Within ML-r2SCAN+rVV10 with HSE06 band edges, P3̄m1 Tm₂O₂S(011̄1) covered by Fm3̄m KI(100) (remark: 4f levels left out) is found to have an E_v(film) - E_v(substrate) of -0.36 eV.